Machine-learning estimates, not calculations

Within ML-HSE06, the Ga_Ge-O_Ge pair in diamond-cubic Ge is found to have a binding energy at E_F = the valence band's top of 1.22 eV.

Within ML-HSE06, the Al_Hf-Nb_Hf pair in HfO2 [Pca21] is found to have a binding energy for E_F pinned at the conduction band's bottom of -0.25 eV.